- 70TiO2·24SiO2·6HfO2 glass: ML-r2SCAN+rVV10 (remark: a learned potential made the glass) mass density ρ_m 3.8 g/cm³
- Tl3GdSb2O6 in P-3m1: ML-DFT (r2SCAN) hole effective mass m_h* 0.8 m_0
- amorphous Ta56Si29Y12Zr3 oxynitride with 40% N: ML-hybrid DFT (HSE06) (remark: a learned potential made the glass) estimated band gap (tail states included) 3.3 eV
- Pb6As10Sb22Se62 glass: ML-r2SCAN+rVV10 (remark: a learned potential made the glass) formation energy -0.1 eV/atom
- β-Al0.5In0.25Ga1.25O3/β-Al0.5In0.5GaO3 heterojunction on a (010) β-Al0.75In0.5Ga0.75O3 substrate: an ML model of a dielectric-dependent hybrid with spin–orbit coupling (remark: this method failed a lab check) barrier height for electrons going from the first layer to the second layer -0.3 eV
- β-Al0.5Ga1.5O3/β-Al1.5In0.5O3 heterojunction on a (−201) β-Al0.5Ga1.5O3 substrate: an ML model of a dielectric-dependent hybrid with spin–orbit coupling (remark: this method failed a lab check) barrier height for electrons going from the first layer to the second layer 0.6 eV
- hexagonal BaPt2In in No. 194: ML-DFT (r2SCAN) estimated energy band gap 0.0 eV
- monolayer MoS2 on NiSi2(110): ML-r2SCAN+rVV10 with HSE06 band edges (remark: this method failed a lab check) Schottky barrier Φ_n 0.7 eV
- Si0.4375Ge0.5625/Sn heterojunction on a (110) GaAs substrate: ML-HSE06 with spin–orbit coupling (remark: this method failed a lab check) barrier height for holes going from the first layer to the second layer -0.5 eV
- ZrGa2 in P6222: ML-r2SCAN, quasi-harmonic to first order direction-averaged linear expansion coefficient α_L(300 K) computed with the r2SCAN functional 12 ×10⁻⁶ K⁻¹
- monoclinic LaNb3O9 in No. 11, (10-1) surface plane: ML-DFT (r2SCAN) ionization potential (IP) 6.5 eV
- monoclinic SnOIH in No. 12, (100) surface plane: ML-r2SCAN+rVV10 ionization potential (IP) 5.5 eV